compound & symmetry & case & method & remark & result \\
\hline
amorphous SiAlScOxNy (Si:Al:Sc = 91:6:3, O:N = 91:9) & - & - & ML-DFT-r2SCAN & a learned potential made the glass & formation energy -2.7 eV/atom \\
Fe2Te3Se & Pm, No. 6 & - & ML-r2SCAN+rVV10 & - & ΔHf -0.1 eV/atom \\
C12H24Br2O2 & P63mc, No. 186 & - & ML-r2SCAN+rVV10 & - & CBM effective mass 2.3 m0 \\
C2/m BiS2(10-1) on a R-3m RbHoO2(10-14) substrate, lattice match 3 & - & - & ML-r2SCAN+rVV10 with HSE06 band edges & 4f levels left out & VBO (BiS2 relative to RbHoO2) 0.9 eV \\
Ca2As2Se6 & P21/c & - & ML-DFT-r2SCAN & - & high-frequency relative permittivity 7.1 \\
Sr3Sc(GaO3)3 & R-3, No. 148 & interchange of one Sc atom and one Sr atom, charge: 0 & ML-DFT-r2SCAN & - & formation energy of a close antisite pair 2.2 eV \\
I4/mmm Ba2SnO4(001) on a F-43m YPtSb(110) substrate & - & - & ML-r2SCAN+rVV10 with HSE06 band edges & - & VBO (Ba2SnO4 relative to YPtSb) -3.7 eV \\
La3Ru (110) & Cmcm, No. 63 & - & ML-RPBE & - & DFT-RPBE NH adsorption energy -1.1 eV \\